rhombohedral germanium telluride (11-20) covered by Hf₃Ge₂(110) / ML-r2SCAN+rVV10 with HSE06 band edges (remark: this method failed a lab check) / n-SBH: 0.56 eV